crystal	symmetry	method	result
Ga2O3 (100) [C2/m] on Ca3Ti2Se7 (001) [I4/mmm]	-	ML-r²SCAN+rVV10 with HSE06 band edges	ΔE_v (Ga2O3 relative to Ca3Ti2Se7) -3.0 eV
MnGe4SnO12	Cmmm	ML-r²SCAN+U	modulus of rigidity 136 GPa